Surrogate-model predictions

Calculations on Cu<sub>3</sub>Au (111)/ThIr<sub>5</sub> (0001) with ML-r2SCAN+rVV10 yield a work of separation of 4.14 J m-2.
Calculations on P4/mmm TaRu(101) on Pnnm CuSe2(010) with ML-r2SCAN+rVV10 yield a work of separation of 2.99 J m-2.
With ML-r2SCAN+rVV10, we obtain for P-62m Pd2Si(0001) on C2/m NbTe2(20-1) a work of separation of 1.37 J m-2.
With ML-r2SCAN+rVV10, we obtain for Al3Sc(111) on NbB(111) (CrB structure) (remark: this method has passed no lab check, and failed one on pairs that react) a work of separation of 3.3 J m-2.
With ML-r2SCAN+rVV10, we obtain for La(001) on Si3N4(10−10) (β-silicon nitride structure) (remark: this method failed its lab check) a work of separation of 2.24 J m-2.
With ML-r2SCAN+rVV10, we obtain for Fe<sub>4</sub>N (100)/V<sub>3</sub>B<sub>4</sub> (001) a work of separation of 5.38 J m-2.
With ML-r2SCAN+rVV10, we obtain for the La<sub>2</sub>SiO<sub>5</sub> (−101)–Ca (111) interface (remark: this method failed a lab check: a work of adhesion's change between two substrates) a work of separation of 1.01 J m-2.
With ML-r2SCAN+rVV10, we obtain for P-3m1 ZrS2(0001) on I41/amd CaCrO4(100) a work of separation of 0.3 J m-2.